Rough figures, taken from calculations and perturbed at random.

What does approximate r2SCAN give for the unrelaxed work of separation of crystalline NbAlN2 in contact with HfO2, interfacial oxygen 4.5 nm⁻² (remark: a learned potential made the glass)? about 5.00 J/m2.
Approximate r2SCAN puts the association energy for F_N^{+2} + P_N^{0} → (F_N–P_N)^{+2} (positive if bound) for a F-on-N substitution next to a P-on-N substitution (F_N–P_N) in wurtzite GaN at about 0.0 eV.
With the approximate HSE06+SOC functional, the conduction band lineup (second layer measured from the first layer) for Hg0.3125Cd0.6875Se0.9375Te0.0625/CdS0.5625Se0.375Te0.0625 on GaSb(001) works out to about 0.6 eV.
We report the approximate PBE0 ε(0/−1) − Ev for a F-on-O substitution next to H at an interstitial site (F_O–H_i) in cubic Y2O3 as 5.75 eV.
